Surrogate-model predictions

Q: What does ML-estimated HSE give for a pair made of W on the Ga site and Be at an interstitial site in monoclinic gallium oxide (remark: shallow levels aren't counted)?
A: The transition level (5+/4+) above Ev is 1.34 eV.

Task: estimate the ML-HSE result for a pair made of C on the Si site and N on the O site in zircon (ZrSiO₄).
Answer: binding energy (C(Si)⁰ + N(O)⁰ → (C(Si)–N(O))⁰, energy cost of separating the pair) 0.84 eV

Task: estimate the ML-r²SCAN result for vacancy-assisted diffusion of substitutional P on O sites in hafnium silicate (I4₁/amd, tetragonal) (zircon-type, q=+3).
Answer: migration barrier 2.37 eV

Q: What does estimated HSE give for a pair made of substitutional S and Li at an interstitial site in carbon (Fd-3m, cubic)?
A: The binding energy (S(C)⁰ + Liᵢ⁰ → (S(C)–Liᵢ)⁰, energy cost of separating the pair) is 2.78 eV.

Task: estimate the ML-predicted HSE result for C on Zr's site next to interstitial F in monoclinic ZrO2 (P21/c).
Answer: binding energy (C(Zr)¹⁺ + Fᵢ¹⁺ → (C(Zr)–Fᵢ)²⁺, energy cost of separating the pair) 1.05 eV

Task: estimate the estimated HSE result for a pair made of Fe on the Al site and F at an interstitial site in alpha-alumina.
Answer: binding energy (Fe(Al)¹⁺ + Fᵢ⁰ → (Fe(Al)–Fᵢ)¹⁺, energy cost of separating the pair) 0.59 eV

Q: What does ML-estimated HSE give for a pair made of Cl on the O site and F at an interstitial site in zinc oxide?
A: The binding energy (Cl(O)¹⁺ + Fᵢ⁰ → (Cl(O)–Fᵢ)¹⁺, energy cost of separating the pair) is 0.23 eV.

Q: What does estimated r²SCAN give for N migration by the interstitial mechanism in HfO2 (Pca21) (polar orthorhombic, charge +3)?
A: The migration barrier is 0.94 eV.

Q: What does ML-predicted HSE give for a pair made of Al on the Si site and Se on the Si site in 3C-silicon carbide (F-43m, cubic)?
A: The binding energy (neutral defects, energy cost of separating the pair) is 2.54 eV.

Q: What does ML-HSE give for a pair made of Mo on the In site and C at an interstitial site in bixbyite indium oxide (Ia-3, cubic) (remark: shallow levels aren't counted)?
A: The transition level (6+/5+) above Ev is 0.9 eV.

Q: What does ML-HSE give for a pair made of B on the Si site and K at an interstitial site in beta-silicon nitride (P6₃/m, hexagonal)?
A: The binding energy (B(Si)¹⁻ + Kᵢ¹⁻ → (B(Si)–Kᵢ)²⁻, energy cost of separating the pair) is -0.11 eV.

Q: What does ML-predicted r²SCAN give for vacancy-assisted diffusion of substitutional Nb on Si sites in silicon (q=-1)?
A: The migration barrier is 2.06 eV.

Task: estimate the ML-HSE result for F on O's site next to Mg on Ti's site in anatase TiO2 (I41/amd).
Answer: binding energy (F(O)¹⁺ + Mg(Ti)⁰ → (F(O)–Mg(Ti))¹⁺, energy cost of separating the pair) 0.37 eV

Q: What does surrogate HSE give for Ge on Al's site next to interstitial Ni in wurtzite AlN (P63mc)?
A: The binding energy (neutral defects, energy cost of separating the pair) is 0.86 eV.

Q: What does ML-estimated HSE give for Mg on Ge's site next to Sc on Ge's site in α-quartz GeO2 (P3121) (remark: shallow levels aren't counted)?
A: The donor level (1+/0) above Ev is 1.36 eV.

Task: estimate the estimated HSE result for a pair made of Be at an interstitial site and Li at an interstitial site in alpha-quartz silica (P3₂21, trigonal) (remark: shallow levels aren't counted).
Answer: transition level (3+/1+) above Ev 3.76 eV

Q: What does surrogate HSE give for a pair made of Ga on the Sn site and Mn on the Sn site in alpha-tin monoxide (P4/nmm, tetragonal)?
A: The binding energy (Ga(Sn)¹⁻ + Mn(Sn)⁰ → (Ga(Sn)–Mn(Sn))¹⁻, energy cost of separating the pair) is 0.06 eV.

Q: What does ML-r²SCAN give for migration of the Si interstitial in lanthanum oxide (P-3m1, trigonal) (hexagonal, q=+2)?
A: The migration barrier is 1.43 eV.

Task: estimate the ML-predicted HSE result for a pair made of Y on the Ga site and Y on the Ga site in gallium nitride.
Answer: binding energy (Fermi energy at the valence band edge, energy cost of separating the pair) -0.11 eV

Q: What does ML-estimated HSE give for a pair made of Ge on the La site and Mn at an interstitial site in rhombohedral lanthanum aluminate (remark: shallow levels aren't counted)?
A: The triple donor level (3+/2+) above Ev is 2.32 eV.

Task: estimate the ML-estimated HSE result for a pair made of As on the Si site and Pt on the Si site in zinc-blende SiGe (an ordered alloy) (remark: shallow levels aren't counted).
Answer: acceptor level (0/1-) above Ev 0.82 eV

Task: estimate the ML-predicted HSE result for a pair made of Ga on the Sn site and Ni at an interstitial site in tetragonal rutile tin dioxide.
Answer: binding energy (neutral defects, energy cost of separating the pair) 2.85 eV